Surrogate-model predictions

| Compound | Functional | Remark | Result |
|---|---|---|---|
| potassium chloride (100) covered by rubidium hexachlorotellurate (100) | ML-r2SCAN+rVV10 | - | work of interfacial separation 0.17 J/m2 |
| Pm-3m FeNi3(100) on Fd-3m Ge(111) | ML-r2SCAN+rVV10 | this method failed a lab check: work of separation | work of interfacial separation 2.92 J/m2 |
| magnesium tungstate (010) covered by SrSn(010) | ML-r2SCAN+rVV10 | this method failed a lab check: work of separation | work of interfacial separation 0.99 J/m2 |
| P63/mmc Mg(10-11) on P21/c MoO2(100) | ML-r2SCAN+rVV10 | - | work of interfacial separation 1.89 J/m2 |
| tantalum monoboride (111) covered by tantalum iridium telluride (001) | ML-r2SCAN+rVV10 | - | work of interfacial separation 1.15 J/m2 |
| Cmcm YGe3(021) on Pm-3m PaIr3(110) | ML-r2SCAN+rVV10 | - | work of interfacial separation 3.93 J/m2 |
| I4/mmm Gd2BiO2(001) on I4/mmm Pa(110) | ML-r2SCAN+rVV10 | - | work of interfacial separation 3.09 J/m2 |
| platinum(001) on rhombohedral trifluoride-structured aluminum fluoride (10−10) | ML-r2SCAN+rVV10 | this method failed a lab check: a work of adhesion's change between two substrates | work of separation (WoS) 0.23 J/m2 |